# Neural-network predictions for materials that may not exist (not simulated directly)

Ti3MnVSe2S6 (P3m1)
functional: ML-r2SCAN+D4
shear modulus: 33.8 GPa

Al2Ga4Ba3 (#12)
functional: ML-DFT (r2SCAN)
shear modulus: 28.9 GPa